Machine-learning estimates, not calculations

| Formula | Functional | Work of separation per unit area [J/m2] |
|---|---|---|
| I4/mmm ZrAl3 (001)/Pm-3m FeCo (110) interface | estimated r2SCAN+rVV10 | 3.9 |